All results below come from a machine-learned surrogate that estimates what the named method would give; none is a calculation or measurement. Some random noise has been added.

Surrogate HSE puts the binding energy (positive if they attract) (between neutral defects) for the Ru-Pd pair (Ruᵢ–Pdᵢ) in α-tin monoxide (P4/nmm) at 1.00 eV.
For interstitial F next to interstitial Ni in zinc-blende SiGe (F-43m, an ordered alloy), the E_bind for neutral defects (positive = bound) expected from surrogate HSE is 0.9 eV.
At the surrogate HSE level, the pairing energy (isolated defects minus complex) for neutral defects for a defect pair of an Y atom occupying a Zn lattice site and a Zn vacancy in zinc oxide is 2.6 eV.
In the surrogate r²SCAN description of Ti(0001) on WC-ended W2C(110) with fluorine impurities at 7.5e14 cm⁻² where the two meet (remark: not checked against measurements), the relaxed adhesion energy (work per area to split the interface, minimized over which surface keeps the impurity) is about 2.8 J m-2.
With surrogate HSE, the pair binding energy for neutral pair from neutral constituents (energy cost of separating the pair) for a complex of Au substituting for Si and Nb substituting for Ge in zinc-blende SiGe (an ordered alloy) is 1.5 eV.
The surrogate r²SCAN+rVV10 functional places the impurity-modified work of separation for an interface holding nitrogen at 0.83 monolayer coverage between W(110) and LaAlO3(11-20) (remark: this method failed a lab check: a work of adhesion's change between two substrates) at 1.22 J m-2.
Surrogate r²SCAN bulk-to-interface transfer energy (dopant energy at the best interface site minus that in the semiconductor) for an interstitial silver atom placed at the TiGa3-on-Si(001) interface (remark: an idealized interface): -1.9 eV.
Density functional theory with surrogate HSE puts the overall cluster binding energy (all species neutral, positive when more stable than the fully separated parts) for a vacancy decorated with two Si and two Be on adjacent substitutional sites in diamond-cubic germanium (Fd-3m, cubic) at 0.8 eV.
What does surrogate r²SCAN give for the relaxed film-substrate work of separation of the Bi(0001)/Mo-ended SrMoO3(001) junction incorporating sulfur at an areal density of 6.4 nm^-2 (remark: not checked against measurements)? 0.27 J m-2.
Evaluating the dopant segregation energy for a single chromium interstitial in the interfacial region of Sc3Si5/Si(001) (remark: an idealized interface) with surrogate r²SCAN gives -1.8 eV.
Checked the surrogate HSE binding energy of the complex (energy released on pairing) for neutral defects for a pair made of chlorine on the sulfur site and interstitial fluorine (Cl_{S}–F_{i}) in tungstenite (WS2) (P63/mmc, No. 194) and got about 1.5 eV.
When a pair made of a vacant oxygen site and phosphorus substituting for oxygen (Vac$_{O}$–P$_{O}$) in rhombohedral LaAlO$_3$ (R$\bar{3}$c, rhombohedral) is treated with surrogate HSE, the binding energy (neutral defects, positive means attraction) is 3.8 eV.
If you need the interfacial segregation energy for a substitutional antimony atom sitting between the a-Zr0.8Sc0.2O1.9 film and the Ge(001) surface (remark: an idealized interface; a learned potential made the glass), surrogate r²SCAN gives -0.26 eV.
